Machine-learned estimates follow: all values approximate what the named method would give, and none is a calculation or measurement. Some random noise has been added.

For a system consisting of the Sb_Ge substitutional defect directly beside a single Fe atom replacing Ge in germanium, the ML-estimated HSE06 neutral-state binding energy is about 1.5 eV.
The value we adopt for the ML-estimated HSE06 binding energy (separated minus paired, all defects neutral) of Cu on the Si sublattice with Ru at a site normally held by Si as its nearest neighbour in SiGe is 0.2 eV.
ML-estimated HSE06 binding energy (cost of moving the two defects far apart, all species neutral) for Hf on the Ge sublattice in the first coordination shell of an extra H atom between lattice sites in Ge (Fd-3m): 1.4 eV.
ML-estimated HSE06 | the defect in germanium made by adding a single Ni interstitial to the dopant-decorated vacancy MgV (remark: all defects neutral) | interstitial trapping energy | 2.2 eV
Using ML-estimated HSE06, we find that the binding energy of the added interstitial for one Cr atom in an interstitial position bound to a vacancy with four B on neighbouring lattice sites in silicon (remark: all defects neutral) is about 2.7 eV.
For substitutional Br on the Ge site as a nearest neighbour of the C interstitial in Ge (Fd-3m) (remark: all defects neutral), the pairwise binding energy at the ML-estimated HSE06 level of theory is about 1.8 eV.
For a pair of adjacent defects in SiGe, ordered as zinc blende (the real alloy is random) comprising Zn substituting for Ge and an interstitial H atom, ML-estimated HSE06 gives the binding energy (energy released when two neutral defects form a neutral pair) as 2.02 eV.
Estimated trapping energy (energy released when the neutral cluster binds one more neutral interstitial) for the defect in silicon made by adding an extra Ta atom between lattice sites to the vacancy-centred N4V cluster (ML-estimated HSE06): about 0.5 eV.
Our ML-estimated HSE06 estimate of the binding energy (separated minus paired, all defects neutral) for the Au interstitial and Nb at a site normally held by Ge on neighbouring sites in SiGe, ordered as zinc blende (the real alloy is random) is 3.0 eV.
